Machine-learning estimates, not calculations

Calculations on an orthorhombic TaNi$_3$(001)/matlockite-type PbBrF(001) junction with ML-r²SCAN+rVV10 (remark: this method failed a lab check: work of separation) yield a work of separation (WoS) of 0.67 J m-2.
With ML-r²SCAN+rVV10, we obtain for a CsCl-type ThTe(110)/chalcopyrite MgGeP$_2$(100) junction (remark: this method failed a lab check: work of separation) a work of separation (WoS) of 1.8 J m-2.
Calculations on a L21 Co$_2$FeAl(111)/fluorite-type NiSi$_2$(111) junction with ML-r²SCAN+rVV10 yield a work of separation (WoS) of 4.97 J m-2.
Calculations on an orthorhombic Nb$_2$C(201)/hexagonal TaB$_2$(10-11) junction with ML-r²SCAN+rVV10 yield a work of separation (WoS) of 3.64 J m-2.